Estimates from a network trained on simulations for known or invented materials:

According to ML-r2SCAN+rVV10, the scandium(10-10)/single-layer tungsten disulfide contact has a work of separation without relaxation of 2.11 J m⁻².
According to ML-r2SCAN+rVV10, monolayer ZrSe3 on Td-MoTe2 has a work of separation without relaxation of 0.31 J m⁻².
According to ML-r2SCAN+rVV10, the Ti2CCl2/single-layer gallium(II) sulfide contact has a work of separation without relaxation of 0.23 J m⁻².
At the ML-r2SCAN+rVV10 level, the indium(001)/single-layer zirconium nitride chloride contact shows a work of separation without relaxation of 0.29 J m⁻².
According to ML-r2SCAN+rVV10, the rhodium ditelluride/single-layer WSSe (Se side down) contact has a work of separation without relaxation of 0.31 J m⁻².
At the ML-r2SCAN+rVV10 level, the silver(100)/single-layer WSi2N4 contact shows a work of separation without relaxation of 0.43 J m⁻².
According to ML-r2SCAN+rVV10, the nickel disilicide (110)/single-layer platinum diselenide contact has a work of separation without relaxation of 0.50 J m⁻².
According to ML-r2SCAN+rVV10, the lead(110)/single-layer palladium diselenide contact has a work of separation without relaxation of 0.53 J m⁻².
According to ML-r2SCAN+rVV10, the cobalt(10-10)/single-layer bismuth telluride contact has a work of separation without relaxation of 2.18 J m⁻².
According to ML-r2SCAN+rVV10, the indium(101)/single-layer lead iodide contact has a work of separation without relaxation of 0.26 J m⁻².
At the ML-r2SCAN+rVV10 level, monolayer α-In2Se3 (octahedral In down) on Ta2Se shows a work of separation without relaxation of 0.41 J m⁻².
According to ML-r2SCAN+rVV10, the chromium(110)/single-layer tin diselenide contact has a work of separation without relaxation of 6.41 J m⁻².